Machine-learning estimates, not calculations

surrogate r2SCAN+rVV10 run on rhombohedral perovskite LaCuO₃(101̄4) covered by tetragonal NbTe₄(110) finished: ideal work of separation = 0.64 J/m²
surrogate r2SCAN+rVV10 run on orthorhombic ScGe₂(010) covered by body-centered cubic V(110) finished: ideal work of separation = 4.35 J/m²
surrogate r2SCAN+rVV10 run on zinc-blende BN(110) covered by orthorhombic Y₄C₅(010) (remark: this method failed a lab check: work of separation) finished: ideal work of separation = 2.07 J/m²
surrogate r2SCAN+rVV10 run on P42/nmc Nb4O5(100) on R-3 Pd20Te7(01-12) finished: ideal work of separation = 2.96 J/m²
surrogate r2SCAN+rVV10 run on pyrite-type PtAs₂(100) covered by delafossite PtCoO₂(0001) (remark: this method failed a lab check: work of separation) finished: ideal work of separation = 4.04 J/m²
surrogate r2SCAN+rVV10 run on monoclinic XeF₃(101̄) covered by cubic RuAl(111) (remark: this method failed a lab check: work of separation) finished: ideal work of separation = 5.27 J/m²
surrogate r2SCAN+rVV10 run on Ce(111) coating on BaO(110) (rock salt type) (remark: this method failed a lab check: a work of adhesion's change between two substrates) finished: ideal work of separation = 1.67 J/m²
surrogate r2SCAN+rVV10 run on cubic AuZn(111) covered by MgCu2-type YNi₂(111) finished: ideal work of separation = 3.37 J/m²
surrogate r2SCAN+rVV10 run on cubic MgPd(100) covered by hexagonal Ti(101̄0) finished: ideal work of separation = 4.01 J/m²
surrogate r2SCAN+rVV10 run on B2 TmTl(110) covered by orthorhombic Ni₂Si(100) finished: ideal work of separation = 3.13 J/m²
surrogate r2SCAN+rVV10 run on trigonal BaSb₂O₆(101̄2) covered by hexagonal Ru(101̄0) (remark: this method failed a lab check: work of separation) finished: ideal work of separation = 1.89 J/m²
surrogate r2SCAN+rVV10 run on B3 AlSb(100) covered by cubic LuMg(111) (remark: this method failed a lab check: work of separation) finished: ideal work of separation = 2.65 J/m²
surrogate r2SCAN+rVV10 run on cubic VH₂(111) covered by hexagonal Nb₅N₆(0001) finished: ideal work of separation = 2.19 J/m²
surrogate r2SCAN+rVV10 run on hexagonal Pt₂Ge(101̄0) covered by MgCu2-type HfMo₂(100) finished: ideal work of separation = 5.11 J/m²
surrogate r2SCAN+rVV10 run on orthorhombic MoP₂(010) covered by CsCl-type TiTc(100) finished: ideal work of separation = 4.45 J/m²
surrogate r2SCAN+rVV10 run on cubic HfW₂(110) covered by body-centered cubic Nb(110) finished: ideal work of separation = 4.75 J/m²
surrogate r2SCAN+rVV10 run on tetragonal CdSnAs₂(100) covered by rhombohedral Ni₃Se₂(112̄0) (remark: this method failed a lab check: work of separation) finished: ideal work of separation = 1.81 J/m²
surrogate r2SCAN+rVV10 run on orthorhombic Sb₂S₃(100) covered by Cu3Au-type HfIr₃(110) (remark: this method failed a lab check: work of separation) finished: ideal work of separation = 2.61 J/m²
surrogate r2SCAN+rVV10 run on monoclinic Ni₃Sn₄(001) covered by tetragonal CuAl₂(110) finished: ideal work of separation = 2 J/m²
surrogate r2SCAN+rVV10 run on orthorhombic Bi₂GeO₅(100) covered by cubic RuS₂(100) finished: ideal work of separation = 1.43 J/m²
surrogate r2SCAN+rVV10 run on hexagonal WN(0001) covered by hexagonal Be(0001) finished: ideal work of separation = 5.23 J/m²
surrogate r2SCAN+rVV10 run on tetragonal FePt(001) covered by body-centered cubic Nb(100) finished: ideal work of separation = 4.87 J/m²
surrogate r2SCAN+rVV10 run on P42/mnm SnO2(100) on Pnma LaScO3(100) finished: ideal work of separation = 2.35 J/m²
surrogate r2SCAN+rVV10 run on orthorhombic Ru₂Si(001) covered by hexagonal TaSi₂(101̄0) finished: ideal work of separation = 4.51 J/m²